SnNa2Br6 [No. 225] / ML-DFT-HSE06 / predicted minimum direct band gap: 2.40 eV
C7H3NO4Pb [No. 14] / ML-DFT-HSE06 / predicted minimum direct band gap: 3.99 eV